# Learned estimates of DFT results for possibly hypothetical materials (not first-principles results)

## C3H3KN10O2 (P-1)
ML-r²SCAN+rVV10 results
formation energy: -0.09 eV/atom

## LaSc5Ga4 intermetallic (P4/mmm), lanthanum–scandium anti-site defect pair, charge: 0
ML-r2SCAN results
energy to exchange two nearby atoms: 0.36 eV